Estimates for ideal, clean interfaces

ML-estimated r2SCAN+rVV10 predicts that InGaN2(100) (Pmc21) [wurtzite (11-20)] on K2Te(110) (Fm-3m) has an interface separation energy of 0.68 J m⁻².

ML-estimated r2SCAN+rVV10 gives AlGaAs2(100) (P-4m2) [zincblende (110)] on BaMoO4(001) (I41/a) an interface separation energy of 0.86 J m⁻².

ML-estimated r2SCAN+rVV10 predicts that Pm-3m LaZn(110) on Fm-3m LuS(100) has an interface separation energy of 1.27 J m⁻².

ML-estimated r2SCAN+rVV10 gives NbB2(0001) (P6/mmm) on Y2MoO6(110) (C2/c) (remark: this method failed a lab check: work of separation) an interface separation energy of 2.11 J m⁻².

ML-estimated r2SCAN+rVV10 predicts that PtTe2(0001) (P-3m1) on As2Te3(001) (C2/m) (remark: this method failed a lab check: work of separation) has an interface separation energy of 0.34 J m⁻².

ML-estimated r2SCAN+rVV10 gives WP2(021) (Cmc21) on GeO2(110) (P42/mnm) (remark: this method failed a lab check: work of separation) an interface separation energy of 0.74 J m⁻².

ML-estimated r2SCAN+rVV10 gives Pt3Ge2(001) (Pnma) on AcH2(111) (Fm-3m) an interface separation energy of 1.88 J m⁻².

ML-estimated r2SCAN+rVV10 predicts that TbMg(110) (Pm-3m) on SnTe(110) (Fm-3m) (remark: this method failed a lab check: work of separation) has an interface separation energy of 1.77 J m⁻².

ML-estimated r2SCAN+rVV10 predicts that SrPd2(111) (Fd-3m) on AcH2(111) (Fm-3m) has an interface separation energy of 1.46 J m⁻².

ML-estimated r2SCAN+rVV10 predicts that Fdd2 Sr3P4(110) on F-43m VFeSb(100) has an interface separation energy of 1.81 J m⁻².

ML-estimated r2SCAN+rVV10 gives Pm-3m ScRh3(100) on Pnma SrNbO3(101) an interface separation energy of 3.44 J m⁻².

ML-estimated r2SCAN+rVV10 predicts that the interface between Fe(110) and InTaO4(010) (wolframite structure) (remark: this method failed a lab check: a work of adhesion's change between two substrates) has a work of interfacial separation per unit area of 2.04 J m⁻².